# Surrogate-model predictions for possibly hypothetical materials

* Hf$_2$Ni/AlN (000$\bar{1}$) Schottky junction: ML-r2SCAN with HSE06 band edges (remark: this method failed a lab check) E$_c$ − E$_F$ at the interface 1.5 eV
* Ti3Rh5 on GaN(000-1): ML-r2SCAN with HSE06 band edges (remark: this method failed a lab check) E$_c$ − E$_F$ at the interface 1.0 eV
* HfRh on N-terminated diamond(001): ML-r2SCAN with HSE06 band edges (remark: this method failed a lab check) E$_c$ − E$_F$ at the interface 3.5 eV
* RhIn/GaAs (001) Schottky junction: ML-r2SCAN with HSE06 band edges (remark: this method failed a lab check) E$_c$ − E$_F$ at the interface 0.7 eV
* Nb$_3$Ge/ZnO (0001) Schottky junction: ML-r2SCAN with HSE06 band edges (remark: this method failed a lab check) E$_c$ − E$_F$ at the interface -0.6 eV
* LaSn$_3$/H-terminated diamond (111) Schottky junction: ML-r2SCAN with HSE06 band edges (remark: this method failed a lab check) E$_c$ − E$_F$ at the interface 4.3 eV
* LaGe/AlN (0001) Schottky junction: ML-r2SCAN with HSE06 band edges (remark: this method failed a lab check) E$_c$ − E$_F$ at the interface 1.9 eV
* TiH$_2$/AlGaN$_2$ (10$\bar{1}$0) Schottky junction: ML-r2SCAN with HSE06 band edges (remark: this method failed a lab check) E$_c$ − E$_F$ at the interface 1.4 eV